These calculated values have been blurred a little, so none is exact

Q: What does approximate r²SCAN give for Cr_i diffusion in zinc oxide (ZnO) (space group P63mc, hexagonal) (wurtzite, 3+ charge state, unpaired electrons: 3)?
A: The migration energy in the (0 0 1) plane is 1.36 eV.

Task: estimate the approximate r²SCAN result for V_C-mediated N_C diffusion in silicon carbide (SiC) (space group F-43m, cubic) (3C, 2+ charge state, unpaired electrons: 1).
Answer: migration barrier in all three dimensions 5.03 eV

Task: estimate the approximate HSE result for F_i diffusion in hafnium oxide (HfO2) (space group P21/c, monoclinic) (monoclinic, 1+ charge state) (remark: The r2SCAN search in 96 sites also met a path whose top is at only about 1.8 eV; At the highest saddle the closed shell isn't the lowest electronic state; If the spin changes on the way, to 2 unpaired electrons, the barrier in r2SCAN could be as low as 1.86 eV; If the spin changes on the way, to 2 unpaired electrons, the barrier in HSE06 could be as low as 2.31 eV).
Answer: migration energy in the (1 0 0) plane 3.62 eV

Q: What does approximate HSE give for Be_i diffusion in lanthanum oxide (La2O3) (space group P-3m1, trigonal) (hexagonal, 2+ charge state) (remark: The lowest form's or the saddle's largest moves, in the smaller cell and then in HSE06, add up to over 0.8 Å, so HSE06's value is less sure)?
A: The migration energy in the (0 0 1) plane is 1.04 eV.

Q: What does approximate r²SCAN give for La_i diffusion in magnesium oxide (MgO) (space group Fm-3m, cubic) (rock-salt, 3+ charge state) (remark: In r2SCAN a form with the displaced host atom further from the guest, or the host further rearranged, lies up to 0.9 eV below the lowest compact form; The r2SCAN search in 128 sites also met a path whose top is at only about 2.7 eV)?
A: The migration barrier in all three dimensions is 4.4 eV.

Q: What does approximate r²SCAN give for V_Ir-mediated Pt_Ir diffusion in iridium (Ir) (space group Fm-3m, cubic) (fcc)?
A: The migration barrier in all three dimensions is 2.55 eV.

Q: What does approximate r²SCAN give for Si_i diffusion in lithium tantalate (LiTaO3) (space group R3c, rhombohedral) (rhombohedral, 4+ charge state)?
A: The migration barrier in all three dimensions is 2.81 eV.

Task: estimate the approximate r²SCAN result for Pt migration by the interstitial mechanism in SnO (space group P4/nmm) (tetragonal, charge 0).
Answer: migration energy in the (0 0 1) plane 0.5 eV

Task: estimate the approximate r²SCAN result for C_i diffusion in indium phosphide (InP) (space group F-43m, cubic) (zinc-blende, 2+ charge state).
Answer: migration barrier in all three dimensions 1.28 eV

Q: What does approximate HSE give for H_i diffusion in gallium arsenide (GaAs) (space group F-43m, cubic) (zinc-blende, 1- charge state)?
A: The migration barrier in all three dimensions is 1.1 eV.

Q: What does approximate HSE give for V_As-mediated S_As diffusion in boron arsenide (BAs) (space group F-43m, cubic) (zinc-blende, neutral charge state) (remark: In r2SCAN the search met a form with two or more host atoms on other elements' sites, 4.0 eV under the path's top; The program warned of excitonic_instability at the lowest form or on the highest hop, so an electronic state may not be the lowest; At the highest saddle the closed shell isn't the lowest electronic state)?
A: The migration barrier in all three dimensions is 6.14 eV.

Task: estimate the approximate HSE result for In migration by the vacancy mechanism in BN (space group F-43m) (zinc-blende, on B's site, paired with a vacancy of B, charge -3).
Answer: migration barrier in all three dimensions 3.39 eV

Q: What does approximate r²SCAN give for P_i diffusion in cuprous oxide (Cu2O) (space group Pn-3m, cubic) (cuprite, 1+ charge state) (remark: At the highest saddle the closed shell isn't the lowest electronic state)?
A: The migration barrier in all three dimensions is 1.6 eV.

Q: What does approximate r²SCAN give for Co_i diffusion in indium oxide (In2O3) (space group Ia-3, cubic) (bixbyite, 2+ charge state, unpaired electrons: 3)?
A: The migration barrier in all three dimensions is 0.82 eV.

Q: What does approximate r²SCAN give for Zr migration by the interstitial mechanism in WSe2 (space group P63/mmc) (bulk 2H, charge +2, unpaired electrons: 2) (remark: r2SCAN's barrier changed by -0.15 eV from the smaller supercell to the larger, so it may not be converged in the cell's size)?
A: The migration energy in the (0 0 1) plane is 1.04 eV.

Q: What does approximate r²SCAN give for V_Sc-mediated Hf_Sc diffusion in scandium oxide (Sc2O3) (space group Ia-3, cubic) (bixbyite, 2- charge state)?
A: The migration barrier in all three dimensions is 3.27 eV.

Task: estimate the approximate HSE result for In migration by the vacancy mechanism in C (space group Fd-3m) (diamond-cubic, on C's site, paired with a vacancy of C, charge +1) (remark: At the highest saddle the closed shell isn't the lowest electronic state).
Answer: migration barrier in all three dimensions 11.36 eV

Task: estimate the approximate r²SCAN result for Cl_i diffusion in beryllium oxide (BeO) (space group P63mc, hexagonal) (wurtzite, 1- charge state).
Answer: migration barrier in all three dimensions 2.44 eV

Task: estimate the approximate r²SCAN result for V_Ti-mediated Sn_Ti diffusion in titanium disilicide (TiSi2) (space group Fddd, orthorhombic) (C54).
Answer: energy barrier for migration along [1 0 1] 4.19 eV

Task: estimate the approximate r²SCAN result for K_i diffusion in aluminum arsenide (AlAs) (space group F-43m, cubic) (zinc-blende, 1+ charge state).
Answer: migration barrier in all three dimensions 1.38 eV

Q: What does approximate r²SCAN give for Co_i diffusion in silicon (Si) (space group Fd-3m, cubic) (diamond-cubic, neutral charge state, unpaired electrons: 1)?
A: The migration barrier in all three dimensions is 0.33 eV.

Task: estimate the approximate r²SCAN result for V_O-mediated S_O diffusion in hafnium silicate (HfSiO4) (space group I41/amd, tetragonal) (zircon-type, 2+ charge state).
Answer: migration barrier in all three dimensions 2.82 eV

Task: estimate the approximate r²SCAN result for Cl_i diffusion in zirconia (ZrO2) (space group P42/nmc, tetragonal) (tetragonal, 1+ charge state) (remark: r2SCAN's barrier changed by -1.27 eV from the smaller supercell to the larger, so it may not be converged in the cell's size; With this defect the whole of the smaller supercell can distort from the tetragonal structure, and fall in r2SCAN by 1.2 eV).
Answer: migration energy in the (0 0 1) plane 0.98 eV

Q: What does approximate HSE give for Ga migration by the interstitial mechanism in LaAlO3 (space group R-3c) (rhombohedral, charge +3)?
A: The energy barrier for migration along [1 2 -1] is 0.58 eV.